Approximate values: calculated results with some random noise added.

The segregation energy (from the interior of Si) for an interfacial In_Ge or In_Si defect in the Si<sub>0.75</sub>Ge<sub>0.25</sub>/Si(110) heterostructure (0.6×10¹⁴ per cm²) (remark: the alloy is an ordered stand-in), according to approximate DFT (r2SCAN), is about -0.07 eV.
Approximate r²SCAN+rVV10 | CrO<sub>2</sub>(100) on triclinic HfZrO<sub>4</sub>(110) [baddeleyite (110)] (remark: this method failed a lab check: work of separation) | work of separation | about 0.94 J/m²
Method: approximate r²SCAN (Ansatz, on a learned potential's structure, cutoff ev: 700, mesh ang: 32); property: segregation energy per defect; structure: a Σ9(221) copper grain boundary with carbon in interstices 1 and 3, oxygen substituted at the spacious site and sulfur substituted at the tight site; value: about -0.3 eV.
The approximate r²SCAN+rVV10 prediction for the unrelaxed work of separation of the graphite–ML ZrNCl interface is 0.8 J/m².
The energy relative to the main interface site (as an interstitial, in the interface) obtained with approximate hybrid DFT (HSE06) for Cl as an interstitial at the interface of GaAs on Ge(001) (1.55×10¹⁴ per cm²) (remark: another sort of site lies lower) is -0.02 eV.
With exchange and correlation described by approximate DFT (r2SCAN), the shift of the band offsets (Al0.5Ga0.5As less GaAs) for B in place of Al or Ga at the interface of Al0.5Ga0.5As on GaAs(001) (1.56×10¹⁴ per cm²) is 0.0 eV.
Density functional theory with approximate hybrid DFT (HSE06) puts the binding energy (positive if they attract) (between neutral defects) for a complex of a Sn substitutional and a B substitutional in germanium (Ge) at about -0.43 eV.
System: diffusion of interstitial W in ordered crystalline IGZO (net charge +6) (remark: In r2SCAN a form with the displaced host atom further from the guest, or the host further rearranged, lies up to 2.0 eV below the lowest compact form); functional: approximate hybrid DFT (HSE06); migration barrier (along [0 1 0]): 1.2 eV.
The predicted binding energy (positive if they attract) (between neutral defects) for a complex of a P substitutional and an In substitutional in germanium (Ge), using approximate hybrid DFT (HSE06), is about 1.5 eV.
The approximate DFT (r2SCAN) functional places the segregation energy (from the interior of Si0.75Ge0.25) for Zn substituting for Ge or Si at the Si/Si<sub>0.75</sub>Ge<sub>0.25</sub>(001) interface (1.66×10¹⁴ per cm²) (remark: the alloy is an ordered stand-in) at about 0.0 eV.
The value we adopt for the approximate DFT (r2SCAN) migration barrier (in all three dimensions) of Mo migration by the interstitial mechanism in BAs (F-43m, zinc-blende, charge +1, unpaired electrons: 1) (remark: If the spin changes on the way, to 3 unpaired electrons, the barrier in r2SCAN could be as low as 3.10 eV; If the spin changes on the way, to 3 unpaired electrons, the barrier in HSE06 could be as low as 3.05 eV) is 3.4 eV.
Evaluating the binding energy (positive if they attract) (W_Hf(-6) + Y_Zr(-1) → W_Hf–Y_Zr(-7)) for W on Hf's site next to Y on Zr's site in HfZrO4 (Pc, an ordered alloy) (remark: some electrons of W_Hf–Y_Zr(-7) may be the host's own; W_Hf–Y_Zr(-7) may not be converged; some electrons of W_Hf(-6) may be the host's own; W_Hf(-6) may not be converged; the host may rearrange around W_Hf(-6)) with approximate hybrid DFT (HSE06) gives -0.5 eV.
Next is a complex of a Si atom occupying a Ga lattice site and a Mn atom occupying a Ga lattice site in gallium(III) nitride (GaN), where approximate hybrid DFT (HSE06) puts the binding energy (positive if they attract) (Fermi level at the valence band's top) at -0.6 eV.
With approximate HSE06+SOC, the electron barrier from the first layer into the second for the interface of InP with In<sub>0.25</sub>Al<sub>0.75</sub>As grown on InP(001) is about 0.5 eV.
For a system consisting of diffusion of O-site C via O vacancies in rutile stannic oxide (net charge 0, unpaired electrons: 2) (remark: At the lowest form or the saddle a carrier is only weakly bound, and spreads over much of the supercell), the approximate hybrid DFT (HSE06) top of the highest hop in which the guest moves is about 1.69 eV.
Modelling a Σ11(113) Ir GB with Si inserted interstitially at position 1 with approximate DFT (r2SCAN), one finds that the segregation energy per defect is -0.3 eV.
Next is B substituting for Al, Ga or In at the In<sub>0.5</sub>Al<sub>0.5</sub>P/In<sub>0.5</sub>Ga<sub>0.5</sub>P(001) interface (0.78×10¹⁴ per cm²), where approximate DFT (r2SCAN) puts the segregation energy (from the interior of In0.5Ga0.5P) at -0.03 eV.
This section concerns La on Zr's site next to Y on Zr's site in monoclinic ZrO2 (P21/c), whose metastable transition level below conduction band (0/-1) in approximate hybrid DFT (HSE06) is about 3.78 eV.
